Machine-learning estimates, not calculations

ThSe(100) deposited on HgIn(011̄2); ML-estimated r2SCAN+rVV10; work of separation: 1.46 J/m²
MoP(101̄1) deposited on SrN₆(001); ML-estimated r2SCAN+rVV10 (remark: this method failed a lab check: work of separation); work of separation: 1.08 J/m²
CuInS₂(110) deposited on GdAlO₃(001); ML-estimated r2SCAN+rVV10; work of separation: 1.4 J/m²
Fe₃Al(110) deposited on Au(100); ML-estimated r2SCAN+rVV10; work of separation: 3.57 J/m²
R-3m RbLuSe2(0001) on R-3m Bi2Se3(0001); ML-estimated r2SCAN+rVV10; work of separation: 0.32 J/m²
MgCl₂(0001) deposited on CsAgO(110); ML-estimated r2SCAN+rVV10; work of separation: 0.21 J/m²
HfB₂(112̄0) deposited on NbPd₃(001); ML-estimated r2SCAN+rVV10; work of separation: 4.72 J/m²
NdPt₂(110) deposited on MgTe(112̄0); ML-estimated r2SCAN+rVV10 (remark: this method failed a lab check: work of separation); work of separation: 1.37 J/m²
BaNbO₃(110) deposited on Rh(110); ML-estimated r2SCAN+rVV10; work of separation: 2.04 J/m²
AlN(101̄0) deposited on GdVO₄(110); ML-estimated r2SCAN+rVV10; work of separation: 1.64 J/m²
MnPd(110) deposited on PrHg(110); ML-estimated r2SCAN+rVV10; work of separation: 2.39 J/m²
I-43d Cu15Si4(110) on P213 OsSi(110); ML-estimated r2SCAN+rVV10 (remark: this method failed a lab check: work of separation); work of separation: 3.39 J/m²